# Values estimated by a neural network

With ML-r²SCAN, we obtain for Sr7Cu17O24 [Pm] a mean sound speed of 2.96 km/s.
With ML-HSE06, we obtain for AgCl$_6$LaSr [P$\bar{3}$1c] a predicted band gap with spin-orbit coupling of 5.20 eV.
With ML-r²SCAN, we obtain for CaP$_2$Pd$_2$Sr [P$\bar{3}$m1] a width of hyperbolic range of 0.770 eV.
Calculations on CeNiBi [P21/c] with ML-r²SCAN yield a reflectance (550 nm) of 45.9 %.
With ML-r2SCAN with HSE06 band edges, we obtain for Ga on Sn's site in HfNiSn [F-43m] (remark: further charges may be stable) a transition level below conduction band (0/-1) of 0.43 eV.
With ML-r²SCAN, we obtain for LuO$_4$Sb [P2$_1$/c] (absolute temperature 300 K) a lattice thermal conductivity (c) of 8.1 W/(m K).
With ML-r²SCAN, we obtain for Rh$_3$V$_2$Zn$_2$ [C2/m] a reflectance (650 nm) of 59.9 %.
Calculations on CuMnTe$_4$Ti [Imma] with ML-r²SCAN yield a log moment slope with log volume of 0.58.
Calculations on YLaSb [P4/nmm] with ML-r²SCAN (remark: probably metallic, and in good metals electrons carry most of the heat) yield a minimum lattice thermal conductivity of 0.492 W/(m K).
Calculations on Ag$_5$Hf$_3$MnS$_{10}$Sr [P4mm] with ML-r²SCAN yield a predicted band gap with spin-orbit coupling of 0.00 eV.
With ML-r2SCAN shifted to the HSE06 gap, we obtain for O$_6$PoRa$_2$Ti [Fm$\bar{3}$m] a predicted onset above band gap of 0.045 eV.
Calculations on Cl$_2$PdRhTe$_2$ [Pm] with ML-r2SCAN+rVV10 yield a reflectance (650 nm) of 40.5 %.